Li(110) bonded to orthorhombic perovskite-structured LaScO₃(100) was studied in ML-r2SCAN+rVV10 (remark: this method failed a lab check), where its W_sep equals 1.22 J/m². Within ML-r2SCAN+rVV10, Li(110) bonded to rock salt-structured BaO(001) (remark: this method failed a lab check) is found to have a W_sep of 0.70 J/m². Ga(010) on Ti-ended TiB2(0001) (aluminium diboride structure) was studied in ML-r2SCAN+rVV10 (remark: this method failed a lab check), where its W_sep equals 3.80 J/m². Within ML-r2SCAN+rVV10, Sn(100) bonded to In₂O₃(0001) (corundum type) (remark: this method failed a lab check) is found to have a W_sep of 1.02 J/m². Within ML-r2SCAN+rVV10, Tl(0001) bonded to matlockite-structured LaOBr(001) (remark: this method failed a lab check) is found to have a W_sep of 0.26 J/m². Within ML-r2SCAN+rVV10, CuAu(101) on N-ended TaN(10−12) (tungsten carbide structure) (remark: this method failed a lab check) is found to have a W_sep of 1.57 J/m². Nb(110) on ThO2(110) (fluorite structure) was studied in ML-r2SCAN+rVV10 (remark: this method failed a lab check), where its W_sep equals 1.50 J/m². Ru(0001) bonded to anti-CdI2-structured Ta₂C(011̄2) was studied in ML-r2SCAN+rVV10 (remark: this method failed a lab check), where its W_sep equals 4.48 J/m². Within ML-r2SCAN+rVV10, Ni(001) bonded to C49-structured HfSi₂(101) (remark: this method failed a lab check) is found to have a W_sep of 4.29 J/m². Within ML-r2SCAN+rVV10, Os(0001) bonded to TaN-terminated ε-Fe2N-structured Ta₂N(101̄1) (remark: this method failed a lab check) is found to have a W_sep of 3.72 J/m². Within ML-r2SCAN+rVV10, Sb(0001) bonded to FeB-structured TiSi(110) (remark: this method failed a lab check) is found to have a W_sep of 0.90 J/m². Nb(110) bonded to caesium chloride-structured RuSi(110) was studied in ML-r2SCAN+rVV10 (remark: this method failed a lab check), where its W_sep equals 4.43 J/m².